# Properties predicted by machine learning for known or invented materials

With ML-r2SCAN+rVV10, we obtain for KRbSi4Ge2Sb6 in P1 a Young modulus of 31.4 GPa.
Calculations on La6Zn2CoNiPd2 in P21/m with ML-DFT (r2SCAN) yield a density of states at the Fermi energy of 0.76 per eV per atom.
Calculations on strontium gallate in Cc with ML-DFT (r2SCAN) yield a phonon free energy F_ph(298 K) of 32 meV per atom.
Calculations on Ba4Cu3O7 in I-43m with ML-r2SCAN+U yield a C44 of 38.4 GPa.
With ML-r2SCAN+rVV10, we obtain for K2Cu3Se2I in R-3m a magnetization M of 0.000 μ_B/atom.
With ML-DFT (r2SCAN), we obtain for BaMgCaGa2 in Imm2 an ε″ (interband, 0.5 eV) of 31.0.
Calculations on Be4BPS4 in R3m with ML-r2SCAN+rVV10 and r2SCAN yield a binding energy of the electron polaron of 25 meV.
Calculations on Rb2AgPbBr5 in Cmc21 with ML-r2SCAN+rVV10 yield a predicted direct gap E_g^dir of 2.91 eV.
Calculations on CoAlWS6 in P42nm (calculated at 300 K) with ML-r2SCAN+U yield a phonon thermal diffusivity of 6.6 mm²/s.
Calculations on BaIr3Ge2 in P6/mmm with ML-DFT (r2SCAN) yield a plasmonic quality factor −ε_1/ε_2 at 633 nm of 0.30.
With ML-DFT (r2SCAN), we obtain for ScPt2AlGa in P3m1 a universal anisotropy index A^U of 0.148.
With ML-r2SCAN+rVV10, we obtain for Pt2IrS6 in C2/m an ε″ (interband, 2 eV) of 6.01.
With ML-r2SCAN+rVV10, we obtain for NaAg4Br6 in Amm2 a C11 of 44 GPa.
Calculations on C22H19CuN3O5S in P1 with ML-r2SCAN+rVV10 yield a maximum spin moment within an atomic sphere of 0.64 Bohr magnetons.
With ML-DFT (r2SCAN), we obtain for Ag2BiPSe4 in P1 a r²SCAN bandgap excluding SOC of 0.79 eV.
Calculations on SrNd3Au2 in C2/m with ML-DFT (r2SCAN) yield a ΔE_f with SOC of -0.59 eV atom⁻¹.
Calculations on TcS2Br2 in C2/m with ML-r2SCAN+rVV10 and r2SCAN yield an electron effective mass including polaronic renormalisation of 2.38 m_0.
With ML-DFT (r2SCAN), we obtain for NdCrMnB6 in Imm2 an atomic volume of 9.56 Å^3/atom.
With ML-DFT (r2SCAN), we obtain for Tl2PbSe2O8 in R-3m a ΔE_f with SOC of -0.95 eV atom⁻¹.
Calculations on La2CuPt3In2 in P3m1 with ML-DFT (r2SCAN) yield a ΔE_f with SOC of -0.85 eV atom⁻¹.
Calculations on Ba7V4Sr15Cl2 in R-3m with ML-DFT (r2SCAN) yield a minimum principal-axis bare plasma energy ħω_p,min of 0.94 eV.
With ML-hybrid DFT (HSE06), we obtain for Ga3VO6 in Pna21 a predicted direct gap E_g^dir of 2.96 eV.
With ML-DFT (r2SCAN), we obtain for Al2In3Si in Pmm2 a spectral width of the indefinite-permittivity range of 0.000 eV.
With ML-DFT (r2SCAN), we obtain for Pd7B3 in Immm an ε″ (interband, 5 eV) of 7.12.